Properties predicted by machine learning for materials that may not exist (not calculations):

crystal, symmetry, system, theory, remark, result
monoclinic Sb3AsTe6(010) surface, #8, from the bulk band edges, ML-HSE06, -, ionisation energy 4.82 eV
monoclinic YMgAlGeO6(001) surface, #14, from the bulk band edges, ML-HSE06, -, ionisation energy 7.62 eV
monoclinic K3BiO, #8, Ar interstitial, "an ML model of the study of a defect (r2SCAN+rVV10, against HSE06's band edges)", further charges may be stable, "defect formation energy E_f (EF at midgap, most favorable chemical potentials) 1.35 eV"
Si0.6Ta0.4Ox glass, -, -, an ML model of a learned potential, -, density (d) 4.07 g/cm^3
PdSe2 monolayer on a Ru(0001) electrode, -, -, ML-r2SCAN+rVV10, -, unrelaxed work of separation W_sep 3.44 J m-2
tetragonal Y2TaC2, #136, -, "ML-r2SCAN, quasi-harmonic to first order", -, αV/3 at 300 K (r2SCAN) 5.9 ppm/K
cubic Cs3KHf2O6, #229, -, ML-r²SCAN, -, predicted electronic band gap 4.09 eV
Ba0.58Hf0.42Ox glass, -, -, ML-r2SCAN with HSE06's shift, a learned potential made the glass; this method failed a lab check, predicted Tauc band gap 4.88 eV
TiS3 monolayer on a HfSiS electrode, -, -, ML-r2SCAN+rVV10, -, unrelaxed work of separation W_sep 0.33 J m-2
tetragonal Zr3I2Br4, #115, -, ML-r2SCAN+rVV10, -, ΔHf -1.35 eV atom⁻¹
cubic Tl12Ti5O16, #197, -, ML-r²SCAN, -, hole effective mass mh* 2.09 m0
cubic Ga3C(110) surface, #221, -, ML-r²SCAN, -, vacuum work function 4.16 eV